Machine-learning estimates, not calculations

crystal & theory & remark & work of separation [J m-2] \\
\hline
Hf3Ge(110)/RuAs2(010) & estimated r²SCAN+rVV10 & this method failed a lab check: work of separation & 3.68 \\
La(111) on HfO2(101) (tetragonal zirconia structure) & estimated r²SCAN+rVV10 & this method failed a lab check: a work of adhesion's change between two substrates & 1.45 \\
VB2(10-12)/Ca(110) & estimated r²SCAN+rVV10 & - & 2.6 \\
HfC(100)/Pd(111) & estimated r²SCAN+rVV10 & - & 3.31 \\
Ta(111)/PdTe(10-11) & estimated r²SCAN+rVV10 & - & 3.62 \\
GdTaO4(001)/TlF(100) & estimated r²SCAN+rVV10 & - & 0.45 \\
VN(110) covered by Ni(001) & estimated r²SCAN+rVV10 & this method has passed no lab check, and failed one on pairs that react & 4.34 \\
Mn2Au(001)/Ta3Al2C(100) & estimated r²SCAN+rVV10 & - & 3.96 \\